Formula & Method & Remark & Result \\
\hline
In0.3125Ga0.6875As0.875Sb0.125/GaAs0.625P0.375 on Al0.9375Ga0.0625As0.375P0.625(001) & ML-HSE06 + spin-orbit coupling & this method failed a lab check & valence band offset (In$_{0.3125}$Ga$_{0.6875}$As$_{0.875}$Sb$_{0.125}$ relative to GaAs$_{0.625}$P$_{0.375}$) 0.61 eV \\
GaAsSb (Sb content 43.75%)/InGaAs (In content 6.25%) heterostructure on GaAs(001) & ML-HSE06 + spin-orbit coupling & this method failed a lab check & valence band offset (GaAs$_{0.5625}$Sb$_{0.4375}$ relative to In$_{0.0625}$Ga$_{0.9375}$As) 0.57 eV \\
AlGaAs (Al content 31.25%)/Ge heterostructure on AlAs$_{0.9375}$Sb$_{0.0625}$(001) & ML-HSE06 + spin-orbit coupling & this method failed a lab check & valence band offset (Al$_{0.3125}$Ga$_{0.6875}$As relative to Ge) -0.75 eV \\
ZnO/InAlN (In content 18.75%) heterostructure on ZnO(10−10) & ML-HSE06 + spin-orbit coupling & this method failed a lab check & valence band offset (ZnO relative to In$_{0.1875}$Al$_{0.8125}$N) 0.32 eV \\
SiGe (Ge content 90.625%)/SiGe (Ge content 28.125%) heterostructure on Si$_{0.25}$Ge$_{0.75}$(001) & ML-HSE06 + spin-orbit coupling & this method failed a lab check & valence band offset (Si$_{0.09375}$Ge$_{0.90625}$ relative to Si$_{0.71875}$Ge$_{0.28125}$) 0.43 eV \\
Ge/AlGaAs (Al content 81.25%) heterostructure on Si$_{0.75}$Ge$_{0.25}$(110) & ML-HSE06 + spin-orbit coupling & this method failed a lab check & valence band offset (Ge relative to Al$_{0.8125}$Ga$_{0.1875}$As) 1.14 eV \\
Al$_{0.0625}$Ga$_{0.9375}$As$_{0.375}$P$_{0.625}$/In$_{0.1875}$Al$_{0.375}$Ga$_{0.4375}$P heterostructure on GaAs(001) & ML-HSE06 + spin-orbit coupling & this method failed a lab check & valence band offset (Al$_{0.0625}$Ga$_{0.9375}$As$_{0.375}$P$_{0.625}$ relative to In$_{0.1875}$Al$_{0.375}$Ga$_{0.4375}$P) 0.38 eV \\
MgSe/AlGaAs (Al content 31.25%) heterostructure on In$_{0.125}$Al$_{0.875}$As(001) & ML-HSE06 + spin-orbit coupling & this method failed a lab check & valence band offset (MgSe relative to Al$_{0.3125}$Ga$_{0.6875}$As) -1.73 eV \\